Provenance: each value below was estimated by a machine-learned model emulating the named method, and none was calculated or measured. Some random noise has been added.

The short answer is that the ML-estimated r2SCAN+rVV10 relaxed separation energy per unit area for the In(101)/B-ended aluminium diboride-type MgB2(0001) interface after the addition of 12.3 atoms of S per square nanometre (remark: this method has passed no lab check, and failed one on pairs that react) is about 1.10 J/m2.
For the interfacial segregation energy (energy at the preferred interface site, taking the semiconductor interior as zero) of substitutional B on the Ge site at the junction of PdGe (MnP type) and Ge(001) (remark: an idealized interface), ML-estimated r2SCAN yields -0.3 eV.
Next is Ce(111)/rock salt-type ZrC(001) with 2.7 B atoms per square nanometre between film and substrate (remark: not checked against measurements), where ML-estimated r2SCAN puts the relaxed adhesion energy (work per area to split the interface, minimized over which surface keeps the impurity) at 2.4 J/m2.
Checked the ML-estimated HSE06 neutral-state binding energy for S occupying one O site and substitutional Bi on the O site in adjacent positions in the MgO lattice and got 0.1 eV.
Density functional theory with ML-estimated HSE06 puts the pair binding energy (neutral charge states, negative if unbound) for the nearest-neighbour pair of substitutional Nb on the Cd site and one Al atom in an interstitial position in zinc-blende CdTe at about 1.4 eV.
Note on Sb(0001) deposited over 9.2e14 F atoms per square centimetre on Nb-ended aluminium diboride-type NbB2(0001) (remark: not checked against measurements): work of separation (relaxed, with the impurity staying on whichever surface gives the lower energy) with ML-estimated r2SCAN is about 0.2 J/m2.
The ML-estimated r2SCAN prediction for the solute segregation energy (energy with the dopant at its preferred interface site less that with it in the semiconductor) of the Ru_i defect at the interface of NiGa on Si(001) (remark: an idealized interface) is -2.84 eV.
Within ML-estimated HSE06, the binding energy for W on the Hf sublattice with a single As atom replacing Hf as its nearest neighbour in HfZrO4 (Pc) (remark: all defects neutral) comes to 5.0 eV.
Method: ML-estimated HSE06; property: pairwise binding energy; structure: an interstitial Au atom and Cr on the Ca sublattice on neighbouring sites in CaF2 (remark: all defects neutral); value: 5.03 eV.
In ML-estimated HSE06, the stepwise interstitial binding energy associated with the complex formed when the Cl_i defect joins a single Si3V defect in germanium (remark: all defects neutral) is 3.0 eV.
